Surrogate-model predictions

Task: estimate the surrogate r2SCAN+rVV10 result for Ti-ended Ti5Si3 (10−11) (Mn5Si3 structure) covered by Cu (001) (remark: this method has passed no lab check, and failed one on pairs that react).
Answer: work of interfacial separation per unit area 3.3 J/m2